Surrogate-model predictions

When the Si_C-Zn_C pair in 4H-SiC [P63mc] is calculated with ML-HSE06, the binding energy (positive if they attract) (Fermi level at the conduction band's bottom) is -0.13 eV.